Estimated by a model fitted to DFT

{"compound": "TiSi(001) on BP(111)B", "method": "surrogate r²SCAN+rVV10", "remark": "this method failed a lab check: work of separation", "ideal work of separation (W_sep) [J m⁻²]": 2.2}
{"compound": "AlO₂H(100) on BaZnF₄(010)", "method": "surrogate r²SCAN+rVV10", "ideal work of separation (W_sep) [J m⁻²]": 0.93}
{"compound": "HfMo₂(100) on Bi₄Ge₃O₁₂(100)", "method": "surrogate r²SCAN+rVV10", "remark": "this method failed a lab check: work of separation", "ideal work of separation (W_sep) [J m⁻²]": 3.53}
{"compound": "cubic GeTe(111) on GaS(0001)", "method": "surrogate r²SCAN+rVV10", "ideal work of separation (W_sep) [J m⁻²]": 0.22}
{"compound": "P63/mmc Nb2AlC(0001) on I4mm BaSrTi2O6(100) [perovskite (110)]", "method": "surrogate r²SCAN+rVV10", "remark": "this method failed a lab check: work of separation", "ideal work of separation (W_sep) [J m⁻²]": 2.28}
{"compound": "CaTe(100) on LiC(011)", "method": "surrogate r²SCAN+rVV10", "ideal work of separation (W_sep) [J m⁻²]": 0.48}
{"compound": "Mo₃Te₄(10-11) on Si₂N₂O(110)", "method": "surrogate r²SCAN+rVV10", "remark": "this method failed a lab check: work of separation", "ideal work of separation (W_sep) [J m⁻²]": 1.06}
{"compound": "Na₂O(110) on La₂Hf₂O₇(110)", "method": "surrogate r²SCAN+rVV10", "ideal work of separation (W_sep) [J m⁻²]": 1.25}
{"compound": "PaN(111) on Tl(10-11)", "method": "surrogate r²SCAN+rVV10", "ideal work of separation (W_sep) [J m⁻²]": 2.13}
{"compound": "VN(100) on PtAs₂(110)", "method": "surrogate r²SCAN+rVV10", "remark": "this method failed a lab check: work of separation", "ideal work of separation (W_sep) [J m⁻²]": 1.33}
{"compound": "Ti(0001) in contact with Hf-ended SrHfO₃(101) (orthorhombic perovskite type)", "method": "surrogate r²SCAN+rVV10", "remark": "this method failed a lab check: a work of adhesion's change between two substrates", "separation work [J m⁻²]": 2.19}
{"compound": "V₃B₄(001) on Hf(10-11)", "method": "surrogate r²SCAN+rVV10", "ideal work of separation (W_sep) [J m⁻²]": 5.21}
{"compound": "AgMg(110) in contact with GaN(11−20) (wurtzite type)", "method": "surrogate r²SCAN+rVV10", "remark": "this method failed its lab check", "separation work [J m⁻²]": 1.72}
{"compound": "Fm-3m Th(110) on Imma BaAg2(011)", "method": "surrogate r²SCAN+rVV10", "ideal work of separation (W_sep) [J m⁻²]": 1.34}
{"compound": "Pd₃S(110) on PtIn₂(110)", "method": "surrogate r²SCAN+rVV10", "ideal work of separation (W_sep) [J m⁻²]": 2.51}
{"compound": "VN(100) on Hf₂S(0001)", "method": "surrogate r²SCAN+rVV10", "ideal work of separation (W_sep) [J m⁻²]": 3.92}
{"compound": "CuScO₂(11-20) on BaO(100)", "method": "surrogate r²SCAN+rVV10", "ideal work of separation (W_sep) [J m⁻²]": 1.5}
{"compound": "P63/mmc Sr(0001) on I41/amd CaCrO4(100)", "method": "surrogate r²SCAN+rVV10", "remark": "this method failed a lab check: work of separation", "ideal work of separation (W_sep) [J m⁻²]": 2.5}
{"compound": "Nb₃Sn(110) on W₂B(101)", "method": "surrogate r²SCAN+rVV10", "ideal work of separation (W_sep) [J m⁻²]": 5.98}
{"compound": "PtGe₂(010) on As₂Te₃(100)", "method": "surrogate r²SCAN+rVV10", "remark": "this method failed a lab check: work of separation", "ideal work of separation (W_sep) [J m⁻²]": 0.51}
{"compound": "In(101) on NaN₃(11-20)", "method": "surrogate r²SCAN+rVV10", "remark": "this method failed a lab check: work of separation", "ideal work of separation (W_sep) [J m⁻²]": 0.3}
{"compound": "AlP(100) on BP(110)", "method": "surrogate r²SCAN+rVV10", "ideal work of separation (W_sep) [J m⁻²]": 1.98}
{"compound": "R-3 MgPdF6(01-12) on Pnma GdAlO3(001)", "method": "surrogate r²SCAN+rVV10", "ideal work of separation (W_sep) [J m⁻²]": 2.94}
{"compound": "BaAl₂Te₄(100) on Rb₂CaH₄(001)", "method": "surrogate r²SCAN+rVV10", "ideal work of separation (W_sep) [J m⁻²]": 0.12}
{"compound": "Fddd TiSi2(111) on R-3m KPrTe2(10-14)", "method": "surrogate r²SCAN+rVV10", "remark": "this method failed a lab check: work of separation", "ideal work of separation (W_sep) [J m⁻²]": 0.65}
{"compound": "InGaAs₂(001) [zincblende (100)] on NdS₂(010)", "method": "surrogate r²SCAN+rVV10", "ideal work of separation (W_sep) [J m⁻²]": 1.01}
{"compound": "BaNb₄O₆(001) on Pt₂B(0001)", "method": "surrogate r²SCAN+rVV10", "ideal work of separation (W_sep) [J m⁻²]": 1.79}
{"compound": "YbHg(111) on TiW(110) [bcc (110)]", "method": "surrogate r²SCAN+rVV10", "ideal work of separation (W_sep) [J m⁻²]": 2.44}
{"compound": "CsS(101) on TiO₂(101) [I4₁/amd]", "method": "surrogate r²SCAN+rVV10", "ideal work of separation (W_sep) [J m⁻²]": 0.57}
{"compound": "Sr(001) in contact with Sr-ended SrMoO₃(001) (cubic perovskite type)", "method": "surrogate r²SCAN+rVV10", "remark": "this method has passed no lab check, and failed one on pairs that react", "separation work [J m⁻²]": 0.68}
{"compound": "LaZn₅(11-21) on Ag(110)", "method": "surrogate r²SCAN+rVV10", "ideal work of separation (W_sep) [J m⁻²]": 2.09}
{"compound": "P4/mmm MnPt(110) on Pmn21 AgCu2PS4(010)", "method": "surrogate r²SCAN+rVV10", "remark": "this method failed a lab check: work of separation", "ideal work of separation (W_sep) [J m⁻²]": 1.62}